# Properties predicted by machine learning (not simulated directly)

We ran an ML model of a learned potential on melt-quenched amorphous germanium-antimony-selenium-sulfur (5 at.% Ge, 11 at.% Sb, 70 at.% Se and 14 at.% S) and found that its density ρ is 4.15 g/cm3.